Estimated by a model fitted to DFT

compound & functional & remark & result \\
\hline
P-31m Ta2N(0001) on I-42d CuInTe2(110) & estimated r2SCAN+rVV10 & this method failed a lab check: work of separation & work of separation per unit area 2.58 J/m2 \\
cubic TlBr (110) with a cubic K₂SiF₆ (110) overlayer & estimated r2SCAN+rVV10 & - & work of separation per unit area 0.35 J/m2 \\
rhombohedral AgScO₂ (0001) with a monoclinic TaSb₂ (101̄) overlayer & estimated r2SCAN+rVV10 & this method failed a lab check: work of separation & work of separation per unit area 1.43 J/m2 \\
tetragonal SrMoO₄ (001) with a cubic Yb (100) overlayer & estimated r2SCAN+rVV10 & this method failed a lab check: work of separation & work of separation per unit area 1.23 J/m2 \\
cubic PtSn₂ (111) with a tetragonal Ti₂N (110) overlayer & estimated r2SCAN+rVV10 & - & work of separation per unit area 2.83 J/m2 \\
monoclinic BiVO₄ (010) with a hexagonal PdTe (0001) overlayer & estimated r2SCAN+rVV10 & this method failed a lab check: work of separation & work of separation per unit area 0.74 J/m2 \\
cubic CdS (110) with a trigonal MgI₂ (0001) overlayer & estimated r2SCAN+rVV10 & - & work of separation per unit area 0.19 J/m2 \\
cubic MgSe (100) with a cubic VH₂ (110) overlayer & estimated r2SCAN+rVV10 & this method failed a lab check: work of separation & work of separation per unit area 0.83 J/m2 \\
Pm-3m TbMg(110) on F-43m AgI(110) & estimated r2SCAN+rVV10 & this method failed a lab check: work of separation & work of separation per unit area 1.42 J/m2 \\
TiSi₂ (001) (Cmcm) with a hexagonal LiPd (101̄0) overlayer & estimated r2SCAN+rVV10 & - & work of separation per unit area 3.17 J/m2 \\
Pm-3m LaZn(110) on P42/mnm SnO2(100) & estimated r2SCAN+rVV10 & this method failed a lab check: work of separation & work of separation per unit area 3.37 J/m2 \\
cubic Nb (110) with a tetragonal YSi₂ (103) overlayer & estimated r2SCAN+rVV10 & - & work of separation per unit area 3.6 J/m2 \\
cubic Fe (111) with a W (110) (Im3̄m) overlayer & estimated r2SCAN+rVV10 & - & work of separation per unit area 4.75 J/m2 \\
Cmcm TiSi2(010) on P6/mmm ZrB2(11-20) & estimated r2SCAN+rVV10 & - & work of separation per unit area 3.76 J/m2 \\
La (111)/WO₃ (010) stack & estimated r2SCAN+rVV10 & this method failed a lab check: a work of adhesion's change between two substrates & interface separation energy 3.11 J/m2 \\
cubic Al (100) with a cubic TmTl (100) overlayer & estimated r2SCAN+rVV10 & - & work of separation per unit area 2.28 J/m2 \\